Machine-learning estimates for known or invented materials (not calculations)

1. CdAl4S7 [Pmn21]: ML-r²SCAN+rVV10 and r²SCAN strongest infrared line 443 cm-1
2. B4 Fr2 Ge1 O9 [C2, #5]: ML-r2SCAN widest phonon gap 102 cm-1
3. Hf1 Mg6 O8 [Fm-3m, #225]: ML-r2SCAN Debye temperature of the mean phonon frequency 711 K
4. SrSeO3 [P21/m], at 300 K: ML-r2SCAN four phonon percent of heat carrying phonons scattering 14.1
5. AlGaN2(10-10) contacted by La2Ni3: ML-r²SCAN with HSE06 band edges (remark: this method failed a lab check) hole barrier 2.28 eV
6. Cs7 F23 Mg1 Te5 [P-1, #2]: ML-r2SCAN transverse sound speed 1.35 km/s
7. RbBiO2 [R-3m]: ML-r2SCAN highest polar longitudinal frequency 485 cm-1
8. C14H16CuN8O10 [P-1, #2]: ML-r²SCAN+rVV10 shifted to the HSE06 gap refractive index at long wavelengths 1.71